{"compound": "tetragonal C6Cr2Th3", "space_group": "#139", "system": "(001) surface plane", "method": "ML-DFT-r2SCAN", "workfunction [eV]": 2.7}